Estimates for ideal, clean interfaces

orthorhombic K2SO4 (100) covered by bct In (101) by ML-estimated r2SCAN+rVV10 (remark: this method failed a lab check: work of separation) → work of separation 0.23 J/m²
rhombohedral NaNO3 (0001) covered by hexagonal WC (11-20) by ML-estimated r2SCAN+rVV10 (remark: this method failed a lab check: work of separation) → work of separation 2.98 J/m²
rhombohedral NaLuS2 (10-14) covered by orthorhombic Na2S5 (001) by ML-estimated r2SCAN+rVV10 → work of separation 0.38 J/m²
tetragonal La2O2Te (103) covered by cubic PbS (110) by ML-estimated r2SCAN+rVV10 → work of separation 0.64 J/m²
Fm-3m VN(100) on Pnma SrCaSi(001) by ML-estimated r2SCAN+rVV10 (remark: this method failed a lab check: work of separation) → work of separation 1.06 J/m²
monoclinic YNbO4 (010) covered by cubic YN (100) by ML-estimated r2SCAN+rVV10 → work of separation 0.66 J/m²
C11b TaNi2 (001) covered by cubic CoSi (100) by ML-estimated r2SCAN+rVV10 → work of separation 4.6 J/m²
NaCl-type HoS (100) covered by CrB-type NiB (111) by ML-estimated r2SCAN+rVV10 → work of separation 1.92 J/m²
rhombohedral KLaO2 (0001) covered by hexagonal TaS2 (0001) by ML-estimated r2SCAN+rVV10 (remark: this method failed a lab check: work of separation) → work of separation 0.47 J/m²
orthorhombic Cs2S3 (110) covered by orthorhombic SnS (100) by ML-estimated r2SCAN+rVV10 → work of separation 0.25 J/m²
Fm-3m LuS(100) on Pbam Bi2Al4O9(010) by ML-estimated r2SCAN+rVV10 (remark: this method failed a lab check: work of separation) → work of separation 1.38 J/m²
Tl(0001) on ZrO2(111) (baddeleyite structure) by ML-estimated r2SCAN+rVV10 (remark: this method failed a lab check: a work of adhesion's change between two substrates) → work of separation 0.46 J/m²